Predictions of a model fitted to DFT for possibly hypothetical materials (not calculations)

GeGaO3 (R-3)
functional: ML-DFT-HSE06
static k value: 10.4

SrAu2S4 (I41/a)
functional: ML-r²SCAN+rVV10
static k value: 11.1

AsPO5 (Pmmn)
functional: ML-DFT-HSE06
static k value: 8.1

Tl2Te3 (Pbcn)
functional: ML-r²SCANh
static k value: 49.9

Y2HfNi2W3O16 (P-1)
functional: ML-r²SCAN+U and HSE06
static k value: 16.0

CrSiF6 (P-1)
functional: ML-r²SCAN and HSE06
static k value: 4.83

Fr3NpClF10 (Pc)
functional: ML-DFT-r2SCAN
static k value: 7.4

LaAlS3 (Pna2_1)
functional: ML-DFT-r2SCAN
static k value: 15.1

CsBi4F13 (I-4)
functional: ML-DFT-r2SCAN
static k value: 26.6

K5Rb5Ag2P4 (P6_3/mmc)
functional: ML-DFT-r2SCAN
static k value: 12.0

Ba4Cr3SO16 (I41/amd)
functional: ML-PBEsol+U
static k value: 9.8

Na3Mg6Fe(AsO4)6 (R-3c)
functional: ML-DFT-r2SCAN
static k value: 9.4

NaScZr15O32 (Pmm2)
functional: ML-B3LYP
static k value: 27.8

nickel selenate (NiSeO4) (P-1)
functional: ML-r²SCAN+U+rVV10, with HSE06's ε∞
static k value: 6.8

ErAc3Be4O10 (P1)
functional: ML-DFT-r2SCAN
static k value: 25.1

Ni(SH)F (Pnma)
functional: ML-DFT-r2SCAN
static k value: 7.8